Machine-learning estimates, not calculations

Bi(0001) on an olivine-structured BeAl2O4(101) substrate by ML-predicted r2SCAN+rVV10 (remark: this method failed a lab check: a work of adhesion's change between two substrates) -> work of separation (WoS) 0.46 J/m^2
NdCd(110) (Pm-3m)/Ta(110) (Im-3m) interface by ML-predicted r2SCAN+rVV10 -> work of interfacial separation 2.92 J/m^2
HfN(100) (Fm-3m)/Cu3NbS4(110) (P-43m) interface by ML-predicted r2SCAN+rVV10 (remark: this method failed a lab check: work of separation) -> work of interfacial separation 1.21 J/m^2
P6/mmm YCo5(0001) on Fm-3m InTe(110) by ML-predicted r2SCAN+rVV10 -> work of interfacial separation 2.16 J/m^2